Estimated by a model fitted to DFT

According to surrogate HSE06, the nearest-neighbour pair of an interstitial Na atom and the H_i defect in diamond has a binding energy (positive if they attract) (H_i(-1) + Na_i(+1) → H_i–Na_i(0)) of 2.14 eV.

According to ML-predicted r2SCAN, S_N + V_N complex with charge 0 in Si2N2O (orthorhombic) has a kinetic barrier to long-range diffusion of 4.61 eV.

According to ML-estimated HSE06 hybrid DFT, substitutional silicon on the zirconium site neighboring the vanadium interstitial in m-ZrO<sub>2</sub> has a binding energy of the complex (energy released on pairing) for Si<sub>Zr</sub>[0] + vanadium<sub>i</sub>[0] -> (Si<sub>Zr</sub>-vanadium<sub>i</sub>)[0] of 1.18 eV.

According to estimated r2SCAN, interstitially diffusing Br carrying total charge -1 in α-quartz SiO2 has a migration barrier of 0.26 eV.

At the ML-estimated HSE06 level, Te on O's site next to a vacancy of Ge in rutile GeO2 shows a binding energy of the -4 complex of 2.05 eV.

At the ML-estimated HSE06 level, a single Mo atom replacing Zn as a nearest neighbour of the Co interstitial in zinc-blende ZnTe shows a binding energy (positive if they attract) (Mo_Zn(0) + Co_i(+1) → Mo_Zn–Co_i(+1)) of 0.27 eV.

According to ML-predicted HSE06, the 1NN complex of Be substituting for Al with a single Be atom replacing Al in α-Al2O3 in R-3c has a binding energy of the complex formed via Be_Al(+1) + Be_Al(+1) → Be_Al–Be_Al(+2) of 0.71 eV.

At the ML-predicted r2SCAN level, Ti atom at an interstitial site in the +2 charge state in litharge-type SnO shows an activation energy for migration of 0.97 eV.

At the estimated HSE06 level, the first-neighbour pair formed by an extra F atom between lattice sites and La on the Hf sublattice in HfZrO4 in Pc (an ordered alloy) (remark: shallow levels aren't counted) shows a transition level above valence band (+1/0) of 0.6 eV.

At the estimated HSE06 level, a complex of a single Fe interstitial and one Cu atom in an interstitial position at nearest-neighbour separation in A-type La2O3 (remark: shallow levels aren't counted) shows a +1/-1 thermodynamic level (from VBM) of 4.5 eV.

At the estimated HSE06 level, C occupying one O site paired with one Ga atom in place of a host Al atom at nearest-neighbour distance in rhombohedral perovskite LaAlO3 (remark: shallow levels aren't counted) shows a charge transition level (0/-1) below the conduction band minimum of 2.44 eV.

At the surrogate HSE06 level, a complex of substitutional Be on the Sc sublattice and N at an O site in bixbyite Sc2O3 shows an association energy for Be_Sc(-1) + N_O(0) → Be_Sc–N_O(-1) of 0.44 eV.

At the surrogate HSE06 level, one Li atom in place of a host Ga atom and Ge occupying one Ga site side by side in CuAu-I ordered InGaAs2 (an ordered alloy) shows a pair binding energy at total charge -1 of 0.56 eV.

According to ML-HSE06, a complex of an O vacancy and a C interstitial in bixbyite In2O3 has a binding energy with pair and constituents neutral of 1.68 eV.

At the surrogate HSE06 level, the Ga_Zn-Y_Zn pair in zinc-blende ZnS (remark: shallow levels aren't counted) shows a +2/0 thermodynamic level (from VBM) of 2.61 eV.

At the estimated HSE06 level, Si on the O sublattice in the first coordination shell of one K atom in an interstitial position in wurtzite ZnO shows a binding energy (positive if they attract) (Fermi level at mid-gap) of 0.32 eV.

According to estimated HSE06, substitutional Lu on the Zn site directly beside the N_O substitutional defect in InGaZnO4 in P2/m (an ordered alloy) has a binding energy with pair and constituents neutral of 1.38 eV.

According to estimated HSE06, a complex of one H atom in an interstitial position and substitutional Cd on the Ca site at nearest-neighbour separation in CaF2 in Fm-3m has a pair binding energy at total charge +1 of 0.37 eV.

According to ML-estimated HSE06, a complex of a Be_Hf substitution and manganese on the hafnium site in monoclinic HfO2 has a binding energy of the -4 complex of -0.58 eV.

At the estimated r2SCAN level, Pd_int(+3) in ZrSiO4 in I41/amd (zircon-type) shows a migration barrier of 0.77 eV.

According to estimated r2SCAN, vacancy-mediated N diffusion in Al in Fm-3m (fcc, on Al's site, paired with a vacancy of Al) has a migration barrier of 1.47 eV.

At the ML-predicted HSE06 level, substitutional Bi on the C site and the Ga_Si substitutional defect on neighbouring sites in 4H-SiC (remark: shallow levels aren't counted) shows a transition level above valence band (0/-2) of 3.1 eV.

At the surrogate HSE06 level, interstitial Ta in the 0 charge state in Si3N4 (β-phase) shows an energy barrier for diffusion (excluding formation) of 1.07 eV.

At the ML-HSE06 level, W in place of one Ga atom next to an O atom at an interstitial site in β-Ga2O3 in C2/m (remark: shallow levels aren't counted) shows a +3/+1 level, VBM-referenced of 1.48 eV.